Estimates for ideal, clean interfaces

Crystal	Method	Remark	Result
Ti3Al (10-10)/MgTi2O5 (001) junction	surrogate r2SCAN+rVV10	this method failed a lab check: work of separation	work per unit area to separate the interface into two free surfaces 3.37 J/m2
R-3m Bi4Se3(0001) on I-42d SiO2(101)	surrogate r2SCAN+rVV10	this method failed a lab check: work of separation	work per unit area to separate the interface into two free surfaces 1.06 J/m2
R-3m RbLuO2(10-14) on R-3m Th3N4(0001)	surrogate r2SCAN+rVV10	-	work per unit area to separate the interface into two free surfaces 0.96 J/m2
Sn (100)/Co2AlSi2 (11-20) junction	surrogate r2SCAN+rVV10	-	work per unit area to separate the interface into two free surfaces 1.72 J/m2
Sr3SnO (100)/W2B (101) junction	surrogate r2SCAN+rVV10	-	work per unit area to separate the interface into two free surfaces 2.21 J/m2
LaMg2 (111)/CaSnF6 (01-12) junction	surrogate r2SCAN+rVV10	this method failed a lab check: work of separation	work per unit area to separate the interface into two free surfaces 3.39 J/m2
CuS2 (100)/SrS2 (112) junction	surrogate r2SCAN+rVV10	this method failed a lab check: work of separation	work per unit area to separate the interface into two free surfaces 0.59 J/m2
RuB2 (110)/HfGe2 (010) junction	surrogate r2SCAN+rVV10	-	work per unit area to separate the interface into two free surfaces 3.21 J/m2
VRh3 (100)/TaP (103) junction	surrogate r2SCAN+rVV10	-	work per unit area to separate the interface into two free surfaces 4.32 J/m2
Ni (100)/PtIn2 (110) junction	surrogate r2SCAN+rVV10	-	work per unit area to separate the interface into two free surfaces 3 J/m2
Ta (110)/cubic ZnS (110) junction	surrogate r2SCAN+rVV10	this method failed a lab check: work of separation	work per unit area to separate the interface into two free surfaces 2.6 J/m2
TiN (001) in contact with orthorhombic perovskite-structured LaInO3 (001)	surrogate r2SCAN+rVV10	this method failed a lab check: a work of adhesion's change between two substrates	reversible work per unit area to separate the interface into two free surfaces 1.93 J/m2
SnO2 (100)/CaO (100) junction	surrogate r2SCAN+rVV10	-	work per unit area to separate the interface into two free surfaces 0.63 J/m2
Au (100)/TiAl3 (001) junction	surrogate r2SCAN+rVV10	-	work per unit area to separate the interface into two free surfaces 3.5 J/m2
Mo5Si3 (110)/Ga2AsP (100) [zincblende (110)] junction	surrogate r2SCAN+rVV10	this method failed a lab check: work of separation	work per unit area to separate the interface into two free surfaces 2.16 J/m2
YB2 (11-20)/Ba2CaWO6 (110) junction	surrogate r2SCAN+rVV10	this method failed a lab check: work of separation	work per unit area to separate the interface into two free surfaces 1.7 J/m2
PdCoO2 (0001)/SeO2 (100) junction	surrogate r2SCAN+rVV10	this method failed a lab check: work of separation	work per unit area to separate the interface into two free surfaces 1.76 J/m2
MnPt (001)/NaErS2 (10-14) junction	surrogate r2SCAN+rVV10	this method failed a lab check: work of separation	work per unit area to separate the interface into two free surfaces 1.76 J/m2
Fm-3m Ag(111) on P-43m Cu3NbS4(100)	surrogate r2SCAN+rVV10	this method failed a lab check: work of separation	work per unit area to separate the interface into two free surfaces 0.9 J/m2
Pm-3m NiAl(111) on P6/mmm VB2(10-12)	surrogate r2SCAN+rVV10	-	work per unit area to separate the interface into two free surfaces 3.97 J/m2
Ca (111) in contact with CrB-structured VB (101)	surrogate r2SCAN+rVV10	this method has passed no lab check, and failed one on pairs that react	reversible work per unit area to separate the interface into two free surfaces 2.39 J/m2
Al (111)/Ni2Ge (001) junction	surrogate r2SCAN+rVV10	-	work per unit area to separate the interface into two free surfaces 3.85 J/m2
R-3m Ca2PI(10-14) on Pnma BaCeO3(001)	surrogate r2SCAN+rVV10	-	work per unit area to separate the interface into two free surfaces 0.89 J/m2
BaTiF6 (01-12)/LaSb5O12 (10-14) junction	surrogate r2SCAN+rVV10	-	work per unit area to separate the interface into two free surfaces 0.64 J/m2
Pd(001) on TaN-ended Ta2N(10−11) (ε-Fe2N structure)	surrogate r2SCAN+rVV10	this method has passed no lab check, and failed one on pairs that react	reversible work per unit area to separate the interface into two free surfaces 3.76 J/m2
TbTe (100)/XeF3 (11-1) junction	surrogate r2SCAN+rVV10	this method failed a lab check: work of separation	work per unit area to separate the interface into two free surfaces 4.99 J/m2
I-4 Zr3Te(110) on I41/amd ScVO4(101)	surrogate r2SCAN+rVV10	this method failed a lab check: work of separation	work per unit area to separate the interface into two free surfaces 2.88 J/m2
BaMoO3 (100)/HgF2 (111) junction	surrogate r2SCAN+rVV10	this method failed a lab check: work of separation	work per unit area to separate the interface into two free surfaces 2.78 J/m2
hexagonal Si3N4 (10-10)/BaSrTi2O6 (100) [perovskite (110)] junction	surrogate r2SCAN+rVV10	-	work per unit area to separate the interface into two free surfaces 1.86 J/m2
Li (111)/Li3P (10-10) junction	surrogate r2SCAN+rVV10	this method failed a lab check: work of separation	work per unit area to separate the interface into two free surfaces 0.83 J/m2
Pmn21 TaIrTe4(001) on Im-3m K(111)	surrogate r2SCAN+rVV10	-	work per unit area to separate the interface into two free surfaces 0.77 J/m2
P6/mmm AlB2(10-11) on P63/mmc AuSn(0001)	surrogate r2SCAN+rVV10	-	work per unit area to separate the interface into two free surfaces 1.84 J/m2